# Values estimated by a neural network for real and hypothetical materials (not calculations)

Calculations on amorphous Lu0.5Zr0.5O1.5N0.17 on 4H-SiC with ML-r²SCAN with hybrid band edges (remark: a learned potential made the glass; this method failed a lab check) yield an electron barrier of 0.2 eV.
Calculations on amorphous Si0.8Hf0.2O1.45N0.36 on Si with ML-r²SCAN with hybrid band edges (remark: a learned potential made the glass; this method failed a lab check) yield an electron barrier of 2.2 eV.
With ML-r²SCAN with hybrid band edges, we obtain for Si with an a-Al0.9Si0.1O1.55 overlayer (remark: a learned potential made the glass; this method failed a lab check) an electron barrier of 1.6 eV.
Calculations on amorphous Ba0.8Be0.2O1 on SiGe with ML-r²SCAN with hybrid band edges (remark: a learned potential made the glass; this method failed a lab check) yield an electron barrier of 1.3 eV.
With ML-r²SCAN with hybrid band edges, we obtain for ML MoTe2 with an a-Si0.9Mg0.1O1.9 overlayer (remark: a learned potential made the glass; this method failed a lab check) an electron barrier of 2.3 eV.
Calculations on 4H-SiC with an a-Tm0.8Hf0.2O0.97N0.42 overlayer with ML-r²SCAN with hybrid band edges (remark: a learned potential made the glass; this method failed a lab check; 4f levels left out) yield an electron barrier of -0.1 eV.
With ML-r²SCAN with hybrid band edges, we obtain for ML MoTe2 with an a-Sc0.5Ge0.5O1.5N0.17 overlayer (remark: a learned potential made the glass; this method failed a lab check) an electron barrier of 1.0 eV.
With ML-r²SCAN with hybrid band edges, we obtain for amorphous Hf0.6Ta0.4O2.2 on 3C-SiC (remark: a learned potential made the glass; this method failed a lab check) an electron barrier of 1.8 eV.
With ML-r²SCAN with hybrid band edges, we obtain for amorphous Sn0.8Dy0.2O1.9 on 4H-SiC (remark: a learned potential made the glass; this method failed a lab check; 4f levels left out) an electron barrier of -1.7 eV.
With ML-r²SCAN with hybrid band edges, we obtain for amorphous Ti0.7Ca0.3O1.7 on GaN (remark: a learned potential made the glass; this method failed a lab check) an electron barrier of 1.0 eV.
Calculations on GaN with an a-Si0.7P0.3S2.15 overlayer with ML-r²SCAN with hybrid band edges (remark: a learned potential made the glass; this method failed a lab check) yield an electron barrier of 2.4 eV.
Calculations on ML WS2 with an a-Al0.5Ti0.5O0.39N0.91 overlayer with ML-r²SCAN with hybrid band edges (remark: a learned potential made the glass; this method failed a lab check) yield an electron barrier of 0.4 eV.